{"formula": "BiScTe3", "sg": "R3m", "case": "In on Bi's site", "xc": "ML-HSE06 hybrid DFT", "remark": "further charges may be stable", "(0/-) acceptor level above the valence band [eV]": 0.89}
{"formula": "silicon carbide", "sg": "P3m1, no. 156", "case": "B-on-Si substitution", "xc": "ML-HSE06 hybrid DFT", "remark": "further charges may be stable", "(0/-) acceptor level above the valence band [eV]": 0.31}
{"formula": "Ag2ZnP2S6", "sg": "C2/c, no. 15", "case": "vacancy on the P sublattice", "xc": "ML-r2SCAN+rVV10 with HSE06 band edges", "remark": "further charges may be stable", "(0/-) acceptor level above the valence band [eV]": 1.63}
{"formula": "MgSnAsP", "sg": "I2_12_12_1, no. 24", "case": "Pd-on-Mg substitution", "xc": "ML-HSE06 hybrid DFT", "remark": "further charges may be stable", "(0/-) acceptor level above the valence band [eV]": 0.96}
{"formula": "mullite-type Bi2Al4O9", "case": "Mg-on-Al substitution", "xc": "ML-r2SCAN with HSE06 band edges", "remark": "further charges may be stable", "(0/-) acceptor level above the valence band [eV]": 1.09}
{"formula": "BeGeP2", "sg": "I-42d, no. 122", "case": "S-on-Ge substitution", "xc": "ML-r2SCAN with HSE06 band edges", "remark": "further charges may be stable", "(0/-) acceptor level above the valence band [eV]": 1.61}
{"formula": "Rb4PoSe", "sg": "P4/mmm, no. 123", "case": "vacancy on the Rb sublattice", "xc": "ML-HSE06 hybrid DFT", "remark": "further charges may be stable", "(0/-) acceptor level above the valence band [eV]": 0.73}
{"formula": "zirconium nitride bromide", "sg": "R-3m, no. 166", "case": "S-on-Br substitution", "xc": "ML-r2SCAN+rVV10 with HSE06 band edges", "remark": "further charges may be stable", "(0/-) acceptor level above the valence band [eV]": 0.43}
{"formula": "Cu2Ga2Te3S", "sg": "C2, no. 5", "case": "vacancy on the Cu sublattice", "xc": "ML-DD-RSH-CAM", "remark": "further charges may be stable", "(0/-) acceptor level above the valence band [eV]": 0.00}
{"formula": "NaInP2Se6", "sg": "P-31c, no. 163", "case": "C-on-P substitution", "xc": "ML-HSE06 hybrid DFT", "remark": "further charges may be stable", "(0/-) acceptor level above the valence band [eV]": 0.73}
{"formula": "Sr2BN2Br", "sg": "R3, no. 146", "case": "Mg-on-Sr substitution", "xc": "ML-HSE06 hybrid DFT", "remark": "further charges may be stable", "(0/-) acceptor level above the valence band [eV]": 3.99}
{"formula": "CuHg2GaS4", "sg": "I-42m", "case": "Hg on Ga's site", "xc": "ML-r2SCAN with HSE06 band edges", "remark": "further charges may be stable", "(0/-) acceptor level above the valence band [eV]": 0.10}